All values below are estimates from a machine-learned model of what the named method would give, not calculations or measurements. Some random noise has been added.

For the complex formed by Co substituting for Cd and an interstitial Al atom in zinc-blende CdTe (F-43m, #216), the binding energy (positive if they attract) (between neutral defects) expected from estimated hybrid DFT (HSE06) is 1.9 eV.
This section concerns the (O_Te–Nbᵢ) defect complex in CdTe, whose E_b (positive = bound) for neutral pair from neutral constituents in estimated hybrid DFT (HSE06) is 2.39 eV.
For the vacancy-copper pair (V_Si–Cu_Si) in quartz (silica) (P3₂21), the estimated hybrid DFT (HSE06) binding energy (positive if they attract) (between neutral defects) is 2.59 eV.
The predicted binding energy (positive if they attract) (between neutral defects) for the Zn-C pair (Zn_i–C_Cu) in Cu2O (Pn-3m), using estimated hybrid DFT (HSE06), is 2.02 eV.
Q: What is the estimated hybrid DFT (HSE06) pairing energy (neutral defects, energy cost of separating the pair) for hafnium at an interstitial site neighboring sulfur on the oxygen site in C-type yttrium oxide? A: 0.5 eV.
For the binding energy of the complex (> 0 is attractive) for neutral pair from neutral constituents of phosphorus substituting for oxygen next to nitrogen substituting for oxygen (P_O–N_O) in ZnO, estimated hybrid DFT (HSE06) yields about 0.65 eV.
This section concerns a complex of Ga-site Al and Ga-site Zn in beta-gallia, whose pair binding energy (positive if bound) for neutral defects in estimated hybrid DFT (HSE06) is 0.8 eV.
